Estimates, from a fitted model

ML-estimated atomic volume [Å³]
OsMn₃S₄ 18.24
SrAg2SnS4 23.6
OAl 12.22
Au2GaLi 15.49
Rb2LiMn(CN)6 17.93
LiLu2CrPtO7 11.06
Y3AlSe6 25.7
PbAu₁₂S₂₀ 22.3
K₂TeSi₃O₉ [P6₃/m] 14.47
AlSBr3O2 25.8
NaSe₂B 23.3
V₅AgH₈C₃O₂ 8.14
TmSrCuAs2 22.7
DyGeAg₂ 19.53
Sr₂CN₂F₂ 16.67
LuFe4Sn8 19.22
Rb₂Sn₃Ga₂S₁₀ 27.0
PH₂O₄ 10.55
TaK₃As₂O₉ 15.93
AgHg₁.₃Fe₀.₇CrO₄ 13.43
Pr6O4BrN3 [Pnma] 18.20
Nd4Cu4N6O19 12.97
Bi₄Zn₃V₂S₁₄ 22.9
IrAlS₂ 16.93
MnH₁₂C₆Br₂N₄O₃ 11.73
H₇C₅Br₂As₂ClO 14.76
Ga₀.₅Sb₁.₅Te₀.₃ 29.5
F₄H₈I₄Si 19.66
BCBrOF3 [P-1] 15.60
Sb₄As₄K₁₂N₂O₁₉ 18.49
ZnCeCuSe3 23.0
Al₃Ba₂HSi₃O₁₃ [Pnma] 13.08